{"compound": "Mn5Si(PO4)6", "space_group": "P1, no. 1", "method": "ML-r2SCAN+U", "hole mass [m_e]": 6}
{"compound": "Ti2CuPd5", "space_group": "Pmn21, no. 31", "method": "ML-r²SCAN", "predicted band gap [eV]": 0.0}
{"compound": "stack with a mixed oxide of lutetium (50%) and magnesium (50%) between amorphous SiO2 and amorphous HfO2", "method": "ML-r²SCAN", "remark": "a learned potential made the glass; this method failed a lab check; the HfO2 is largely crystalline", "threshold shift [V]": -0.29}
{"compound": "zinc germanate", "space_group": "Fd-3m, no. 227", "system": "(100) facet, from the bulk band edges", "method": "ML-HSE", "ionization potential [eV]": 8.9}
{"compound": "Gd6Sb5", "space_group": "C2/m, no. 12", "system": "(10-1) facet", "method": "ML-BEEF-vdW, on RPBE's structures", "adsorption energy of H by BEEF-vdW [eV]": 0.0}
{"compound": "RbNaZn2P2", "space_group": "P-3m1, no. 164", "system": "substitutional Pt impurity at the Na site (Pt_{Na})", "method": "ML-HSE", "remark": "further charges may be stable", "transition level above valence band (+1/0) [eV]": 0.4}
{"compound": "Lu3LaO6", "space_group": "Ia-3, no. 206", "system": "Lu hopping between interstitial positions, ion charge: 3, path: the easiest", "method": "ML-HSE06 on a learned potential's paths", "migration barrier [eV]": 1.5}
{"compound": "Cs2W2O7", "space_group": "P21212", "method": "ML-r²SCAN", "mean electron effective mass [electron masses]": 2.1}
{"compound": "CrCuP2Se6 bilayer", "method": "ML-r2SCAN+rVV10", "remark": "this method failed a lab check", "work of separation [J/m²]": 0.27}
{"compound": "Fm-3m NbN(100) on R-3 MgPSe3(0001)", "method": "ML-r2SCAN+rVV10 with HSE06 band edges", "remark": "this method failed a lab check", "electron barrier [eV]": 0.8}
{"compound": "zinc metatitanate", "space_group": "C2/m, no. 12", "method": "ML-r2SCAN+U, with HSE06's ε∞", "static dielectric constant": 23}
{"compound": "pyrochlore La2Zr2O7(110) deposited on cubic RbI(110), coincidence cell 2", "method": "ML-r2SCAN+rVV10 with HSE06 band edges", "valence offset (film less substrate) [eV]": -0.6}
{"compound": "W6Fe12Ga5Ge", "space_group": "Pmmm, no. 47", "system": "(001) facet", "method": "ML-r²SCAN", "surface energy [J/m²]": 2.2}
{"compound": "hexagonal Ru(10-10)/hexagonal LaGa2(10-11) stack", "method": "ML-r2SCAN+rVV10", "remark": "this method failed a lab check", "work of separation [J/m²]": 3.6}
{"compound": "Fe(110)/SnO2-terminated BaSnO3(001) interface", "method": "ML-r2SCAN+rVV10", "remark": "this method failed a lab check", "work of separation [J/m²]": 2.3}
{"compound": "CeInOSe2", "space_group": "P4/nmm, no. 129", "method": "ML-HSE", "predicted band gap [eV]": 0.0}